Machine-learning estimates, not calculations

bixbyite In2O3, complex of Ta at an In site and substitutional Zn on the In sublattice
functional: ML-HSE06
binding energy (positive if they attract) (between neutral defects): 2.78 eV

rutile SnO2, substitutional Na on the Sn site next to As at a site normally held by Sn
functional: ML-predicted HSE06
pair binding energy (As_Sn(+1) + Na_Sn(-1) → As_Sn–Na_Sn(0)): 1.23 eV

bulk 2H-MoS2, one Na atom in place of a host Mo atom immediately neighbouring one C atom in an interstitial position
functional: ML-HSE06
binding energy with pair and constituents neutral: 3.4 eV

wurtzite GaN (P63mc), Ga vacancy paired with a K atom at an interstitial site
functional: ML-HSE06
binding energy (positive if they attract) (Fermi level at the conduction band's bottom): 3.15 eV

4H-SiC (P63mc), complex of Bi on the Si site and the Si vacancy
functional: ML-estimated HSE06
binding energy in the neutral charge state: 2.5 eV

CuAu-I ordered InGaAs2 (P-4m2), Ge on In's site next to Hf on In's site, an ordered alloy
functional: ML-HSE06
binding energy of the complex formed via Ge_In(+1) + Hf_In(+1) → Ge_In–Hf_In(+2): -0.28 eV

polar orthorhombic HfO2, interstitial Li immediately neighbouring the C_Hf substitutional defect
functional: ML-estimated HSE06
defect-pair binding energy for C_Hf(+3) + Li_i(+1) → C_Hf–Li_i(+4): 0.78 eV

litharge-type SnO, Be on Sn's site next to S on O's site
functional: estimated HSE06
complex binding energy, Be_Sn(0) + S_O(0) → Be_Sn–S_O(0): 0.51 eV

α-Al2O3 (R-3c), Y-on-Al substitution with the Zr-on-Al substitution as its nearest neighbour
functional: ML-estimated HSE06
neutral-state association energy: 0.36 eV

m-ZrO2, one Si atom in place of a host O atom with substitutional Se on the O site as its nearest neighbour
functional: ML-HSE06
binding energy (positive if they attract) (Se_O(0) + Si_O(+4) → Se_O–Si_O(+4)): 1.04 eV

cubic BN, Be_B substitution paired with Y substituting for B
functional: surrogate HSE06
binding energy for E_F pinned at the valence band's top: 1.61 eV

zinc-blende GaAs, nearest-neighbor pair of substitutional Si on the As sublattice and a Ba atom occupying a Ga site
functional: ML-estimated HSE06
energy lowering upon pairing, Ba_Ga(+1) + Si_As(-1) + h⁺ → Ba_Ga–Si_As(+1): 0.78 eV

rock-salt MgO, As on O's site next to Li on Mg's site
functional: surrogate HSE06
E_B (neutral): 2.92 eV

rutile TiO2 (P42/mnm), nearest-neighbor pair of a H_i interstitial and a chromium atom at an interstitial site
functional: ML-predicted HSE06
binding energy of the pair in charge state +2: 0.09 eV

β-Si3N4, nearest-neighbour configuration of a single Sc atom replacing Si and the Li-on-Si substitution
functional: estimated HSE06
binding energy (positive if they attract) (Li_Si(+1) + Sc_Si(0) → Li_Si–Sc_Si(+1)): 1.41 eV

zinc-blende CdTe (F-43m), Ga substituting for Cd immediately neighbouring interstitial C
functional: ML-estimated HSE06
binding energy with the Fermi level at the conduction band's bottom: 0.34 eV